* ZnScInS3 (Cmcm): ML-r2SCAN+rVV10 (remark: without LO-TO splitting) highest Γ-point phonon frequency 355 cm⁻¹
* NaNd5Se8 (I-4), (100)-oriented surface: ML-r2SCAN+rVV10 surface formation energy 0.83 J/m^2
* MoCo3 (P63/mmc), (11-28) surface: ML-r2SCAN WF 4.67 eV
* CaGa7HoLaRu4 (Pm): ML-r2SCAN shear elastic modulus 44.9 GPa